Machine-learned estimates follow: all values approximate what the named method would give, and none is a calculation or measurement. Some random noise has been added.

The table lists the ML-predicted r2SCAN+rVV10 relaxed work of separation (cost per unit area of detaching the film, with the impurity on the more favourable face) for the Be(0001)-on-MoB2(10-14) (rhombohedral MoB2 structure) interface carrying Ti at an areal density of 5.7 nm^-2 (remark: this method has passed no lab check, and failed one on pairs that react) as 2.68 J/m2.
At the ML-predicted HSE06 level, the binding energy for the H interstitial immediately neighbouring Si on the S sublattice in bulk 2H-WS2 (remark: all defects neutral) is 2.72 eV.
The ML-predicted HSE06 result for the binding energy (separated minus paired, all defects neutral) of interstitial Cu with one Fe atom in an interstitial position as its nearest neighbour in SiGe (F-43m) is 0.6 eV.
When one O atom in an interstitial position at the interface between YCu2 and Si(111) (remark: an idealized interface) is treated with ML-predicted r2SCAN, the energy of segregation (dopant at the optimal interface site minus dopant in the semiconductor) is about -1.09 eV.
The ML-predicted r2SCAN+rVV10 functional places the work of separation (relaxed, with the impurity staying on whichever surface gives the lower energy) for Ca(001) on aluminium diboride-type ScB2(10-11) with F at an areal density of 9.6 nm^-2 trapped beneath the film (remark: this method has passed no lab check, and failed one on pairs that react) at 1.4 J/m2.
Evaluating the relaxed film-substrate work of separation for the Na(110)-on-SnO(001) (litharge structure) interface carrying 2.6e14 atoms/cm² of N (remark: not checked against measurements) with ML-predicted r2SCAN gives 0.6 J/m².
For the binding energy (energy released when two neutral defects form a neutral pair) for the 1NN complex of Zn at a site normally held by Ge with the Sr_Ge substitutional defect in Ge, the ML-predicted HSE06 value is 1.2 eV.
The ML-predicted r2SCAN value of the interface segregation energy for the H interstitial at the Si(111) face beneath a layer of Cu (fcc) (remark: an idealized interface) is -0.82 eV.
ML-predicted r2SCAN | a single Se atom replacing Si at the plane of contact between amorphous Sc0.6La0.4O1.5 and Si(001) (remark: an idealized interface; a learned potential made the glass) | segregation energy (energy change on moving the dopant from inside the semiconductor to its most stable interface site) | -1.3 eV
Turning to the S interstitial at the plane of contact between W and Ge(001) (remark: an idealized interface), the ML-predicted r2SCAN interfacial segregation energy amounts to -1.8 eV.
Question: For a substitutional In atom at the interface of Hf on Ge(110) (remark: an idealized interface), what is the energy of segregation (dopant at the optimal interface site minus dopant in the semiconductor) in ML-predicted r2SCAN? Answer: -1.3 eV.
Our ML-predicted r2SCAN estimate of the solute segregation energy (energy with the dopant at its preferred interface site less that with it in the semiconductor) for Cr at an interstitial site at the interface of Si(001) with an overlayer of Hf (remark: an idealized interface) is -1.92 eV.
Property: pair stabilization energy (energy saved by combining two neutral defects into a neutral complex); system: a complex of Ta occupying one Ge site and one Nb atom in an interstitial position at nearest-neighbour separation in SiGe, ordered as zinc blende (the real alloy is random); ML-predicted HSE06 value: 1.11 eV.
[ML-predicted HSE06] The neutral complex binding energy for the Pt_i defect and substitutional Ge on the Si site on neighbouring sites in Si (Fd-3m) is 0.1 eV.
Applied to the Ni2Si (Co2Si type)/SiGe(110) heterointerface hosting B at a site normally held by Si (remark: an idealized interface), ML-predicted r2SCAN gives the best-site segregation energy (interface minus semiconductor interior) as about -0.80 eV.
